Estimates, from a fitted model

# ML-estimated shear modulus [GPa]; ML-estimated temperature of fusion [kelvin]; ML-estimated Debye temperature Θ_D [kelvins]
Sc$_2$SbAsO$_8$ = 77, 1855, 561
SnTi3Te3Se (R3m) = 33, 1463, 237
Cu2Ga0.17Ge0.83Se3 = 23, 1008, 244
Ta2GaO = 80, 1870, 312
InP$_{0.2}$Sb$_{0.8}$ = 24, 868, 214
TaNbYb$_2$Se$_8$ = 24, 1462, 194
tetragonal V$_{0.19}$Ti$_{0.81}$O$_2$ (P4$_2$/mnm) = 100, 1953, 708
Ni$_{2.04}$Co$_{0.05}$Mn$_{1.01}$Ge$_{0.9}$ = 39, 1384, 290
BaTa$_3$ = 28, 1811, 150
SrH$_4$SO$_6$ = 15, 735, 344
Mn$_2$SeO$_4$ = 30, 1297, 363
Ba$_{0.42}$Ni$_4$Sb$_{9.6}$Sn$_{2.4}$ = 41, 1032, 253
Ge$_2$BSe = 32, 1039, 294
Hf$_3$Zr$_3$CuO$_{13}$ = 80, 2225, 456
Lu$_{0.6}$Ho$_{0.4}$VO$_4$ = 54, 2008, 409
Mg$_2$Ge$_2$As$_3$P = 28, 1069, 314
Mg3Sb1.99Se0.01 = 16, 1269, 229
Ni$_7$C$_3$ = 72, 1339, 427
Al$_2$Fe$_3$Te$_{12}$Ge$_3$ = 17, 928, 190
Ca$_{2.99}$Mg$_{0.01}$Fe$_{1.99}$Al$_{0.01}$Si$_3$O$_{12}$ = 90, 1821, 726
C0.6N0.4 = 20, 573, 447
Ga$_{1.97}$Fe$_{0.03}$O$_3$ = 80, 1985, 563
Ti0.02Hf0.98C0.967 (Fm-3m) = 190, 4067, 565
BeInSbSe = 30, 1259, 266